Approximate values: calculated results with some random noise added.

In this work, the Ec(In0.5625Ga0.4375As0.9375Sb0.0625) - Ec(Al0.75Ga0.25As0.25Sb0.75) for the Al0.75Ga0.25As0.25Sb0.75/In0.5625Ga0.4375As0.9375Sb0.0625 interface, strained to InAs0.8125P0.1875 (110) at the approximate HSE06+SOC level is about -1.28 eV.
Next is Si/Si0.25Ge0.75 on Si0.6875Ge0.3125(001), where approximate HSE06+SOC puts the Ec(Si0.25Ge0.75) - Ec(Si) at about 0.5 eV.
Modelling the AlAs0.1875P0.8125/GaP interface, strained to GaP (001) with approximate HSE06+SOC, one finds that the Ec(GaP) - Ec(AlAs0.1875P0.8125) is about 0.90 eV.
We consider the BaTi0.25Ge0.75O3/Y0.5Bi0.5Al0.5Sc0.5O3 interface, strained to Y0.5Bi0.5Al0.5Sc0.5O3 (001) (remark: this method failed a lab check: barrier for electrons), for which the approximate dielectric-dependent hybrid+SOC Ec(Y0.5Bi0.5Al0.5Sc0.5O3) - Ec(BaTi0.25Ge0.75O3) is about 1.78 eV.
[approximate HSE06+SOC] The Ec(AlAs) - Ec(AlP) for the AlP/AlAs interface, strained to AlP (110) is about 0.15 eV.
